Estimated by a model fitted to DFT

| Crystal | Space group | Case | Method | Remark | Result |
|---|---|---|---|---|---|
| 4H-silicon carbide | P63mc | pair made of C-site Sc and Be at an interstitial site | ML-predicted HSE06 hybrid DFT | - | binding energy (Fermi level at the conduction band minimum, > 0 is attractive) 0.78 eV |
| monoclinic hafnium dioxide | - | pair made of Hf-site As and Hf-site Sr | estimated HSE06 hybrid DFT | shallow levels aren't counted | (1+/1-) charge transition level above the VBM 1.18 eV |
| alpha-aluminium oxide | - | pair made of Al-site Lu and Al-site Y | surrogate HSE06 hybrid DFT | shallow levels aren't counted | (1-/2-) charge transition level above the VBM 8.03 eV |